Estimated by a model fitted to DFT

Calculations on Pm-3n W(100) on Pm-3m Ni3Si(100) with estimated r2SCAN+rVV10 yield an ideal work of separation (W_sep) of 6.2 J/m^2.